# Output of a DFT surrogate (not first-principles results)

PtTe2 monolayer supported on Cd (10-10) / ML-r²SCAN+rVV10 / work per unit area to rigidly separate the interface: 0.5 J/m2
tetragonal BaTiO3 (100)/cubic PbS (111) heterointerface / ML-r²SCAN+rVV10 with HSE06 band edges / valence band discontinuity ΔEv (positive if higher in BaTiO3): -2.9 eV
glassy 59Nb2O5·31.4Al2O3·9.5ZrO2 / ML-r²SCAN with HSE06's shift (remark: a learned potential made the glass; this method failed a lab check) / predicted optical gap E_opt from Tauc extrapolation: 4.3 eV
ordered Ga0.25Al0.75Sb (space group P-43m), Cr_{Ga} defect / an ML model of the study of a defect (r²SCAN+rVV10, against HSE06's band edges) (remark: further charges may be stable) / energy of formation of the defect with the Fermi energy at the gap centre, in the growth limit that favours it: 1.6 eV
melt-quenched amorphous Cr73Ta19B8 / ML-DFT-r2SCAN (remark: a learned potential made the glass) / formation energy per atom (E_form): 0.3 eV/atom
Zn4RhNi3 (space group P2_12_12) / ML-DFT-r2SCAN / shear modulus μ: 63 GPa
(0001)-oriented Hf35TlSn3SiC28Sb10 surface (space group R3) / ML-DFT-r2SCAN / adsorption energy of H2O calculated with the r²SCAN functional: -0.4 eV
glassy Sr15Se45S40 / ML-DFT-r2SCAN (remark: a learned potential made the glass) / static relative permittivity εr: 10
Li2HgB2P4O15 (space group Cc) / ML-DFT-r2SCAN / bulk modulus: 64 GPa
LiFeSi2O6 (space group F222) / ML-PBEsol+U / ion-clamped dielectric constant: 3.5
(010)-oriented V5ZnGa5Ir3 surface (space group Cmcm) / ML-DFT-r2SCAN / electron work function: 4.3 eV
NaNbO3/LaGa0.5Al0.5O3, (001) orientation, at the in-plane lattice constant of KTaO3 / an ML model of a dielectric-dependent hybrid + SOC (remark: this method failed a lab check) / valence band discontinuity ΔEv (positive if higher in NaNbO3): 0.0 eV